Surrogate-model predictions

Q: What does estimated HSE06 give for the complex formed by a vanadium atom occupying a Si lattice site and a vanadium atom occupying a Si lattice site in 4H-carborundum in P6₃mc, hexagonal?
A: The binding energy (positive if they attract) (vanadium_Si(0) + vanadium_Si(+1) → vanadium_Si–vanadium_Si(+1)) is 0.33 eV.

Q: What does ML-HSE06 give for interstitial N next to interstitial Ni in monoclinic HfO2?
A: The fixed-charge binding energy for N_i(+1) + Ni_i(+1) → N_i–Ni_i(+2) is 0.4 eV.

Q: What does estimated HSE06 give for Li on Al's site next to Sb on Al's site in theta-Al2O3?
A: The binding energy (positive if they attract) (between neutral defects) is 7.07 eV.

Task: estimate the ML-estimated HSE06 result for a single C atom replacing N adjacent to a single Y atom replacing Ga in wurtzite GaN in P63mc.
Answer: stabilization energy of the pair in C_N(-1) + Y_Ga(0) → C_N–Y_Ga(-1) -0.43 eV